{"formula": "amorphous Al14.5P10.4Bi8.9K3.3O62.8", "xc": "ML-DFT (r2SCAN)", "remark": "a learned potential made the glass", "static dielectric constant": 9}
{"formula": "amorphous Zn68Sb21In11 oxide", "xc": "ML-DFT (r2SCAN)", "remark": "a learned potential made the glass", "static dielectric constant": 14}
{"formula": "amorphous Te19.8Nb9.7Ta1.9O68.6", "xc": "ML-DFT (r2SCAN)", "remark": "a learned potential made the glass", "static dielectric constant": 26}
{"formula": "amorphous Si36Y2.7O31.9N29.4", "xc": "ML-DFT (r2SCAN)", "remark": "a learned potential made the glass", "static dielectric constant": 7.1}
{"formula": "amorphous Hf18.8Zr7.2Al5.5Si2.7O65.8", "xc": "ML-DFT (r2SCAN)", "remark": "a learned potential made the glass", "static dielectric constant": 17}
{"formula": "amorphous Na23Sb11Se66", "xc": "ML-DFT (r2SCAN)", "remark": "a learned potential made the glass", "static dielectric constant": 14}
{"formula": "amorphous titanium-germanium (23 at.% Ti and 77 at.% Ge)", "xc": "ML-DFT (r2SCAN)", "remark": "a learned potential made the glass", "static dielectric constant": 23}
{"formula": "amorphous Ta81Si14Ge5 oxide", "xc": "ML-DFT (r2SCAN)", "remark": "a learned potential made the glass", "static dielectric constant": 15}
{"formula": "amorphous Sb24Ge9Se67", "xc": "ML-DFT (r2SCAN)", "remark": "a learned potential made the glass", "static dielectric constant": 18}
{"formula": "amorphous Sn23.1Mg7.5Zn4.5Hf2.2O62.7", "xc": "ML-DFT (r2SCAN)", "remark": "a learned potential made the glass", "static dielectric constant": 14}
{"formula": "amorphous arsenic-selenium-sulfur (51 at.% As, 30 at.% Se and 19 at.% S)", "xc": "ML-DFT (r2SCAN)", "remark": "a learned potential made the glass", "static dielectric constant": 11}
{"formula": "amorphous Sr34.9Ca19.6O27.3N18.2", "xc": "ML-DFT (r2SCAN)", "remark": "a learned potential made the glass", "static dielectric constant": 16}
{"formula": "amorphous indium-germanium-arsenic-sulfur (5 at.% In, 21 at.% Ge, 14 at.% As and 60 at.% S)", "xc": "ML-DFT (r2SCAN)", "remark": "a learned potential made the glass", "static dielectric constant": 9}
{"formula": "amorphous Ti17.1B13.9Si4.6O64.3", "xc": "ML-DFT (r2SCAN)", "remark": "a learned potential made the glass", "static dielectric constant": 11}
{"formula": "amorphous Hf27Y4.8B2.8O65.4", "xc": "ML-DFT (r2SCAN)", "remark": "a learned potential made the glass", "static dielectric constant": 18}
{"formula": "amorphous In63Si22Ga15 oxide", "xc": "ML-DFT (r2SCAN)", "remark": "a learned potential made the glass", "static dielectric constant": 12}
{"formula": "amorphous Si65Ge32La3 oxide", "xc": "ML-DFT (r2SCAN)", "remark": "a learned potential made the glass", "static dielectric constant": 4.8}
{"formula": "amorphous Ta18.8B13.6O67.5", "xc": "ML-DFT (r2SCAN)", "remark": "a learned potential made the glass", "static dielectric constant": 12}
{"formula": "amorphous B36Ge34Ga30 oxide", "xc": "ML-DFT (r2SCAN)", "remark": "a learned potential made the glass", "static dielectric constant": 6.5}
{"formula": "amorphous N34Zr34Nb32 oxynitride with 47% N", "xc": "ML-DFT (r2SCAN)", "remark": "a learned potential made the glass", "static dielectric constant": 27}
{"formula": "amorphous Si23.9Ga13Al3.3B1.7O25N33.1", "xc": "ML-DFT (r2SCAN)", "remark": "a learned potential made the glass", "static dielectric constant": 9}
{"formula": "amorphous Zn75In20Al5 oxide", "xc": "ML-DFT (r2SCAN)", "remark": "a learned potential made the glass", "static dielectric constant": 13}
{"formula": "amorphous Nb23Ge6.5O70.5", "xc": "ML-DFT (r2SCAN)", "remark": "a learned potential made the glass", "static dielectric constant": 18}
{"formula": "amorphous W17.1Si10.5O72.4", "xc": "ML-DFT (r2SCAN)", "remark": "a learned potential made the glass", "static dielectric constant": 7.5}